# Properties predicted by machine learning for possibly hypothetical materials (not first-principles results)

Calculations on a-Al0.72Mg0.28O0.989N0.247 with ML-r2SCAN with HSE06's shift (remark: a learned potential made the glass; this method failed a lab check) yield an estimated Tauc gap of 4.37 eV.
Calculations on Zr59Al19Sb22 metallic glass with ML-r2SCAN with HSE06's shift (remark: a learned potential made the glass; this method failed a lab check) yield an estimated Tauc gap of 2.62 eV.